Surrogate-model predictions

gallium(III) arsenide, pair made of interstitial Na and interstitial Li by surrogate DFT-HSE06 => binding energy for p-type limit, E_F = E_v (energy released on pairing) -0.27 eV
gallium antimonide, pair made of a Sn substitutional on Ga and a N substitutional on Sb by ML-estimated DFT-HSE06 => binding energy for N_{Sb}^{0} + Sn_{Ga}^{+} + 2 e⁻ → (N_{Sb}–Sn_{Ga})^{-} (energy released on pairing) 0.44 eV
ZrSiO4 (I41/amd), Mg on Si's site next to Re on Zr's site by ML-DFT-HSE06 => binding energy for Mg_{Si}^{2-} + Re_{Zr}^{3+} → (Mg_{Si}–Re_{Zr})^{+} (energy released on pairing) 2.54 eV
monoclinic ZrO2 (P21/c), Cl on O's site next to Re on Zr's site by ML-estimated DFT-HSE06 => binding energy for neutral defects (energy released on pairing) 0.95 eV
4H-silicon carbide, pair made of interstitial Be and a Ga substitutional on Si by ML-predicted DFT-HSE06 => binding energy for neutral defects (energy released on pairing) 2.31 eV
zinc-blende GaP (F-43m), Na on Ga's site next to Sc on Ga's site by surrogate DFT-HSE06 => binding energy for neutral defects (energy released on pairing) 0.12 eV
beta-silicon nitride, pair made of interstitial C and a Ca substitutional on Si by estimated DFT-HSE06 => binding energy for Ca_{Si}^{0} + C_{i}^{+} → (Ca_{Si}–C_{i})^{+} (energy released on pairing) 2.41 eV
cubic boron arsenide, pair made of interstitial vanadium and interstitial Mn by ML-estimated DFT-HSE06 => binding energy for neutral defects (energy released on pairing) 1.05 eV
beta-Ga2O3 (C2/m), Zr on Ga's site next to Zr on Ga's site by estimated DFT-HSE06 => binding energy for Zr_{Ga}^{+} + Zr_{Ga}^{+} → (Zr_{Ga}–Zr_{Ga})^{2+} (energy released on pairing) -0.31 eV
zinc-blende ZnSe (F-43m), Lu on Zn's site next to Y on Zn's site by estimated DFT-HSE06 => binding energy for Lu_{Zn}^{+} + Y_{Zn}^{+} → (Lu_{Zn}–Y_{Zn})^{2+} (energy released on pairing) -0.32 eV
zinc(II) oxide, pair made of a P substitutional on Zn and an As substitutional on O by surrogate DFT-HSE06 => binding energy for As_{O}^{0} + P_{Zn}^{3+} → (As_{O}–P_{Zn})^{3+} (energy released on pairing) 1.05 eV
cubic Y2O3 (Ia-3), Hf on Y's site next to interstitial N by estimated DFT-HSE06 => binding energy for Hf_{Y}^{+} + N_{i}^{2-} → (Hf_{Y}–N_{i})^{-} (energy released on pairing) 1 eV
cuprite copper(I) oxide, pair made of an O interstitial and a Ti substitutional on Cu by ML-estimated DFT-HSE06 => binding energy for Ti_{Cu}^{+} + O_{i}^{0} → (Ti_{Cu}–O_{i})^{+} (energy released on pairing) 0.62 eV
gallium(III) nitride, pair made of a Zn substitutional on Ga and a Ti substitutional on Ga by ML-estimated DFT-HSE06 => binding energy for neutral defects (energy released on pairing) 3.14 eV
IGZO (P2/m, no. 10), pair made of interstitial F and a Zr substitutional on Ga, an ordered alloy by ML-DFT-HSE06 => binding energy for n-type limit, E_F = E_c (energy released on pairing) 0.81 eV
low quartz (silicon dioxide), pair made of an O interstitial and interstitial Cu by estimated DFT-HSE06 => binding energy for Cu_{i}^{+} + O_{i}^{0} → (Cu_{i}–O_{i})^{+} (energy released on pairing) 1.15 eV